Within ML-r2SCAN, Pt2AlIrO8 (space group Immm) is found to have a logarithmic derivative of the magnetic moment with respect to volume of 1.54.

Within ML-r2SCAN shifted to the HSE06 gap, AuH3Sr (space group Fdd2) is found to have a real refractive index (589 nm) of 2.81.

Within ML-r2SCAN+U, As3O8W2 (space group P21/c) is found to have a vibrational free energy F_vib at T = 100 K of 63.5 meV per atom.

Within ML-r2SCAN+rVV10, As2GeIn4Te (space group I-42m) is found to have a reflectance at the dip minimum of 35.4 %.

Within ML-r2SCAN, HoPd3Te4 (space group Pm-3n) is found to have a spectral reflectance R(λ) at 650 nm of 45.1 %.

CaMg2Se3 (space group P-3m1) was studied in ML-r2SCAN+rVV10 and r2SCAN, where its sum of IR intensities equals 2423 km/mol.

Nb3O24P6V (space group P1) was studied in ML-r2SCAN+U shifted to the HSE06 gap, where its birefringence in the long-wavelength limit equals 0.0184.

Ni2P2S3Se3 (space group P1) was studied in ML-r2SCAN+rVV10, where its universal anisotropy index A^U equals 3.7.

VMnF4 (space group R-3m) was studied in ML-r2SCAN, where its energy advantage of parallel spin alignment over the best alternative arrangement equals -36 meV per magnetic atom.

MgSc2Ti (space group Cmmm) was studied in ML-r2SCAN, where its interband ε2 at 2 eV equals 19.3.

Au11In3Sn5Sr2 (space group R-3) was studied in ML-r2SCAN, where its lowest volume plasmon energy Ep equals 10.9 eV.

Y2AlZn3Ga4Pd8 (space group C2/m) was studied in ML-r2SCAN, where its C11 equals 176 GPa.

Within ML-r2SCAN, Ag2HgO3SeSi (space group Cm) is found to have a piezoelectric stress coefficient e33 maximized over crystal orientation of 0.63 C m⁻².

a F-43m BeSe (110)/Fdd2 Sr3P4 (100) junction was studied in ML-r2SCAN+rVV10 with HSE06 band edges, where its conduction-band edge of BeSe above that of Sr3P4 equals 0.78 eV.

Within ML-r2SCAN+U, Cu3FeO9Rh4 (space group P1) is found to have a modulus of elasticity in tension of 118 GPa.

Within ML-HSE06, As2Mg2Zn (space group Ibca) is found to have a predicted minimum direct band gap of 1.32 eV.